Estimates, from a fitted model

Columns: ML-estimated Debye temperature Θ_D [kelvin]; ML-estimated hardness H [GPa]; ML-estimated melting point [K]; ML-estimated polycrystalline shear modulus [GPa]; ML-estimated thermal conductivity [W/m·K]
V0.81Nb0.19 | 331, 3.61, 1969, 40, 16.4
Pd0.25Rh0.75 | 439, 1.01, 1951, 120, 123
Sn4I6Se | 127, 0.53, 648, 10, 0.437
Ga2MgSe2S2 [R-3m] | 250, 2.55, 1279, 21, 4.00
Cu0.78Ag0.22 [Fm-3m] | 296, 2.69, 1195, 43, 275
Ba2SbI | 153, 1.27, 1492, 13, 1.39
MnSc2B6 | 969, 24.5, 2513, 190, 25.9
Sb2Se0.54S2.46 | 207, 0.87, 817, 16, 1.03